Neither calculated nor measured, every value below is a machine-learned model's estimate of what the named method would find. Some random noise has been added.

This section concerns Ca_Ga-Na_i in gallium monoarsenide, whose E_b (neutral pair from neutral constituents, energy cost of separating the pair) in estimated HSE06 is about 1.86 eV.
Density functional theory with estimated HSE06 puts the binding energy (positive if they attract) (between neutral defects) for an antimony dopant on a zinc site neighboring an yttrium dopant on a zinc site in B4 zinc(II) oxide at about 0.1 eV.
Evaluating the defect-pair binding energy for an adsorbed scandium atom with an extra fluorine atom on the monolayer as its nearest neighbour in monolayer WS2 (remark: all defects neutral) with estimated HSE06 gives 5.4 eV.
The estimated HSE06 value of the binding energy (neutral defects, > 0 is attractive) for the titanium–boron complex (Ti_i–B_Ti) in antiferrodistortive SrTiO3 is 5.3 eV.
Within estimated HSE06, the binding energy (positive if they attract) (between neutral defects) for Na on Si's site next to Te on O's site in α-quartz SiO2 (P3221) comes to about 7.4 eV.
Based on estimated HSE06, the E_b for neutral pair from neutral constituents (positive if bound) for a complex of a Ga atom occupying a W lattice site and a C atom occupying a Se lattice site (Ga(W)–C(Se)) in 2H-tungsten(IV) selenide (P6_3/mmc) is estimated at about 0.65 eV.
For a V_Zr-V_O pair in ZrSiO₄ (I4₁/amd, #141), we find the estimated HSE06 binding energy (positive if they attract) (between neutral defects) to be 6.3 eV.
At the estimated HSE06 level, the pairing energy for neutral defects (energy released on pairing) for the Sb–Au complex (Sb<sub>O</sub>–Au<sub>i</sub>) in bromellite (beryllia) is -0.3 eV.
The association energy (neutral defects, positive if bound) for a complex of zirconium at the calcium position and nitrogen at the fluorine position in fluorite calcium fluoride, according to estimated HSE06, is 6.11 eV.
System: the complex formed by the Cd vacancy and interstitial Pt in zinc-blende CdTe (F-43m); functional: estimated HSE06; complex binding energy (neutral defects, isolated defects minus complex): 2.3 eV.
At the estimated HSE06 level, the E_bind (positive if bound) for neutral pair from neutral constituents for a complex of a magnesium dopant on a germanium site and an antimony dopant on an oxygen site in α-quartz GeO2 (No. 152) is about 5.4 eV.
At the estimated HSE06 level, the complex binding energy for neutral pair from neutral constituents (energy cost of separating the pair) for Si on O's site next to Sn on Sc's site in cubic Sc2O3 (Ia-3) is about 2.92 eV.
Modelling the S–B complex (S_i–B_i) in tetragonal OSn with estimated HSE06, one finds that the association energy for neutral defects (positive if bound) is about 0.2 eV.
The estimated HSE06 value of the binding energy Eb (positive means attraction) for neutral defects for a nearest-neighbor V_Ga–Zn_i pair in CuAu-I ordered InGaAs2 (an ordered alloy) is about 4.0 eV.
For a pair made of an O vacancy and Cr in an interstitial position in InGaZnO<sub>4</sub> (P2/m, an ordered alloy), estimated HSE06 gives the binding energy (positive if they attract) (between neutral defects) as 0.61 eV.
System: W on N's site next to interstitial Ti in Si2N2O (Cmc21); functional: estimated HSE06; E_bind (neutral defects, isolated defects minus complex): 4.2 eV.
In the estimated HSE06 description of zirconium at the beryllium position paired with an interstitial silver atom in bromellite (beryllium oxide), the E_bind (energy cost of separating the pair) for neutral defects is 0.21 eV.
In the case of interstitial Hf next to interstitial vanadium in wurtzite BeO (P63mc), the binding energy (neutral defects, > 0 is attractive) from estimated HSE06 is -0.2 eV.
